Estimated by a model fitted to DFT

1. TiAl(101) bonded to Al-terminated Ti$_3$AlC$_2$(0001): ML-estimated r²SCAN+rVV10 (remark: this method has passed no lab check, and failed one on pairs that react) reversible work per unit area to separate the interface into two free surfaces 3.16 J/m²
2. monoclinic Co$_2$Al$_9$(001)/cubic BaZrO$_3$(100) interface: ML-estimated r²SCAN+rVV10 (remark: this method failed a lab check: work of separation) work per unit area to separate the interface into two free surfaces 1.83 J/m²
3. fluorite-type NiSi$_2$(111)/cubic RbCl(100) interface: ML-estimated r²SCAN+rVV10 (remark: this method failed a lab check: work of separation) work per unit area to separate the interface into two free surfaces 0.31 J/m²
4. P-3m1 Ta2C(0001) on Im-3m Nb(111): ML-estimated r²SCAN+rVV10 work per unit area to separate the interface into two free surfaces 4.36 J/m²
5. hexagonal Ru(0001)/tetragonal MnAl(001) interface: ML-estimated r²SCAN+rVV10 work per unit area to separate the interface into two free surfaces 4.75 J/m²
6. bcc Cr(100)/skutterudite IrAs$_3$(100) interface: ML-estimated r²SCAN+rVV10 (remark: this method failed a lab check: work of separation) work per unit area to separate the interface into two free surfaces 3.12 J/m²
7. Fm-3m NbN(100) on Cmcm Ca3VN3(100): ML-estimated r²SCAN+rVV10 (remark: this method failed a lab check: work of separation) work per unit area to separate the interface into two free surfaces 1.17 J/m²
8. Fdd2 Y3Ge5(001) on Fdd2 Sr3P4(100): ML-estimated r²SCAN+rVV10 (remark: this method failed a lab check: work of separation) work per unit area to separate the interface into two free surfaces 1.71 J/m²
9. cubic PbSe(110)/tetragonal CdZnTe$_2$(112) [zincblende (110)] interface: ML-estimated r²SCAN+rVV10 work per unit area to separate the interface into two free surfaces 0.74 J/m²
10. R-3m Y2C(0001) on Pm-3m HoTl(111): ML-estimated r²SCAN+rVV10 work per unit area to separate the interface into two free surfaces 1.97 J/m²
11. cubic GaAs(111)B/hexagonal MoSe$_2$(0001) interface: ML-estimated r²SCAN+rVV10 work per unit area to separate the interface into two free surfaces 0.32 J/m²
12. Fm-3m ScSe(100) on Aem2 Bi2TeO5(100): ML-estimated r²SCAN+rVV10 (remark: this method failed a lab check: work of separation) work per unit area to separate the interface into two free surfaces 0.98 J/m²
13. monoclinic Nb$_6$C$_5$(021)/monoclinic TaAs$_2$(20-1) interface: ML-estimated r²SCAN+rVV10 work per unit area to separate the interface into two free surfaces 2.56 J/m²
14. B2 VTc(110)/bcc Cs(100) interface: ML-estimated r²SCAN+rVV10 work per unit area to separate the interface into two free surfaces 1.1 J/m²
15. cubic ZrB$_{12}$(110)/monoclinic TaON(100) interface: ML-estimated r²SCAN+rVV10 (remark: this method failed a lab check: work of separation) work per unit area to separate the interface into two free surfaces 2.19 J/m²
16. P6/mmm LaGa2(0001) on Fmmm Rb2P3(111): ML-estimated r²SCAN+rVV10 (remark: this method failed a lab check: work of separation) work per unit area to separate the interface into two free surfaces 1.16 J/m²
17. orthorhombic Ti$_3$B$_4$(001)/trigonal Ti$_2$O(01-11) interface: ML-estimated r²SCAN+rVV10 work per unit area to separate the interface into two free surfaces 2.41 J/m²
18. cubic ScB$_{12}$(110)/tetragonal HgI$_2$(001) interface: ML-estimated r²SCAN+rVV10 (remark: this method failed a lab check: work of separation) work per unit area to separate the interface into two free surfaces 1.06 J/m²
19. Ia-3 Sc2O3(110) on I-43d Bi4Si3O12(110): ML-estimated r²SCAN+rVV10 work per unit area to separate the interface into two free surfaces 1.35 J/m²
20. Pb(001) bonded to MoB$_2$(10−14): ML-estimated r²SCAN+rVV10 (remark: this method has passed no lab check, and failed one on pairs that react) reversible work per unit area to separate the interface into two free surfaces 1.62 J/m²
21. tetragonal Nb$_4$O$_5$(201)/tetragonal Sn(100) interface: ML-estimated r²SCAN+rVV10 work per unit area to separate the interface into two free surfaces 1.32 J/m²
22. R-3m PdCoO2(0001) on P-6m2 GaSe(0001): ML-estimated r²SCAN+rVV10 (remark: this method failed a lab check: work of separation) work per unit area to separate the interface into two free surfaces 1.82 J/m²
23. cubic PtSn$_2$(111)/tetragonal TeO$_2$(100) interface: ML-estimated r²SCAN+rVV10 (remark: this method failed a lab check: work of separation) work per unit area to separate the interface into two free surfaces 0.7 J/m²
24. tetragonal BaO$_2$(001)/orthorhombic perovskite NaMgF$_3$(101) interface: ML-estimated r²SCAN+rVV10 work per unit area to separate the interface into two free surfaces 1.04 J/m²
25. rhombohedral Sr$_3$P$_2$O$_8$(0001)/orthorhombic BaSi$_2$O$_5$(100) interface: ML-estimated r²SCAN+rVV10 work per unit area to separate the interface into two free surfaces 0.83 J/m²
26. Fm-3m Na2O(110) on I-42m Cu2ZnGeS4(001): ML-estimated r²SCAN+rVV10 work per unit area to separate the interface into two free surfaces 0.91 J/m²
27. P63/mmc Cd(10-11) on F-43m CdSe(100): ML-estimated r²SCAN+rVV10 (remark: this method failed a lab check: work of separation) work per unit area to separate the interface into two free surfaces 0.82 J/m²
28. tetragonal TiAl(001)/trigonal ZrTe$_2$(0001) interface: ML-estimated r²SCAN+rVV10 work per unit area to separate the interface into two free surfaces 2.02 J/m²
29. orthorhombic MoP$_2$(010)/hexagonal Ti$_2$GaC(10-10) interface: ML-estimated r²SCAN+rVV10 work per unit area to separate the interface into two free surfaces 1.73 J/m²
30. SiC(111)B [F-43m]/cubic MgRh$_2$O$_4$(111) interface: ML-estimated r²SCAN+rVV10 work per unit area to separate the interface into two free surfaces 3.02 J/m²
31. tetragonal NbP(001)/cubic Si(111) interface: ML-estimated r²SCAN+rVV10 (remark: this method failed a lab check: work of separation) work per unit area to separate the interface into two free surfaces 3.77 J/m²
32. scheelite CaWO$_4$(001)/tetragonal Ba$_2$SnO$_4$(001) interface: ML-estimated r²SCAN+rVV10 work per unit area to separate the interface into two free surfaces 0.48 J/m²